A fitted model's guesses for materials that may not exist (not calculations):

ML-r2SCAN with HSE06 band edges predicts that a CaGe₂ contact to 6H-SiC(0001) (remark: this method failed a lab check) has an electron barrier of 1.0 eV. ML-r2SCAN with HSE06 band edges predicts that a ZrCr₂ contact to CdS(0001) (remark: this method failed a lab check) has an electron barrier of -0.3 eV. ML-r2SCAN with HSE06 band edges predicts that an ErZn₁₂ contact to Si(001) (remark: this method failed a lab check; 4f levels left out) has an electron barrier of 0.3 eV. ML-r2SCAN with HSE06 band edges predicts that a MoN contact to c-BN(001) (remark: this method failed a lab check) has an electron barrier of 3.9 eV.